Estimated by a model fitted to DFT

1. Sr(001) on B-ended ScB2(11−21) (aluminium diboride structure): estimated r2SCAN+rVV10 (remark: this method has passed no lab check, and failed one on pairs that react) reversible work per unit area to separate the interface into two free surfaces 2.3 J/m2
2. cubic PdCu3 (100) covered by cubic NdSe (100): estimated r2SCAN+rVV10 work per unit area to separate the interface into two free surfaces 2.12 J/m2
3. P63/mmc Ru(10-10) on P42/mnm NiF2(110): estimated r2SCAN+rVV10 (remark: this method failed a lab check: work of separation) work per unit area to separate the interface into two free surfaces 1.23 J/m2
4. monoclinic ZrS3 (001) covered by tetragonal Cu2ZnSnS4 (100): estimated r2SCAN+rVV10 work per unit area to separate the interface into two free surfaces 0.17 J/m2
5. tetragonal ZnIn2Se4 (001) covered by orthorhombic InGaN2 (100) [wurtzite (11-20)]: estimated r2SCAN+rVV10 work per unit area to separate the interface into two free surfaces 1.48 J/m2
6. Fm-3m NiSi2(111) on P21/c BaO2H2(001): estimated r2SCAN+rVV10 (remark: this method failed a lab check: work of separation) work per unit area to separate the interface into two free surfaces 1.06 J/m2
7. cubic TmAu (110) covered by orthorhombic Cu3Sn (100): estimated r2SCAN+rVV10 work per unit area to separate the interface into two free surfaces 2.4 J/m2
8. I4/mmm Y2BiO2(103) on I4/mcm Hf2Ge(101): estimated r2SCAN+rVV10 work per unit area to separate the interface into two free surfaces 1.73 J/m2
9. trigonal Ge3N4 (10-10) covered by rhombohedral NaHF2 (01-12): estimated r2SCAN+rVV10 work per unit area to separate the interface into two free surfaces 1.1 J/m2
10. Ir (001) bonded to YSi (010) (CrB type): estimated r2SCAN+rVV10 (remark: this method has passed no lab check, and failed one on pairs that react) reversible work per unit area to separate the interface into two free surfaces 4.02 J/m2
11. monoclinic Ag2ZnSiS4 (010) covered by monoclinic GeS2 (001): estimated r2SCAN+rVV10 work per unit area to separate the interface into two free surfaces 0.23 J/m2
12. cubic Ca3PN (110) covered by cubic ScAuSn (110): estimated r2SCAN+rVV10 work per unit area to separate the interface into two free surfaces 1.61 J/m2
13. cubic Cu15Si4 (100) covered by cubic LaSb (100): estimated r2SCAN+rVV10 work per unit area to separate the interface into two free surfaces 1.77 J/m2
14. cubic Mo3Al2C (110) covered by cubic PtAl (110): estimated r2SCAN+rVV10 work per unit area to separate the interface into two free surfaces 4.16 J/m2
15. rhombohedral KErTe2 (11-20) covered by orthorhombic PdGe (011): estimated r2SCAN+rVV10 (remark: this method failed a lab check: work of separation) work per unit area to separate the interface into two free surfaces 0.88 J/m2
16. tetragonal CuBS2 (101) covered by tetragonal Ti2N (110): estimated r2SCAN+rVV10 (remark: this method failed a lab check: work of separation) work per unit area to separate the interface into two free surfaces 3.31 J/m2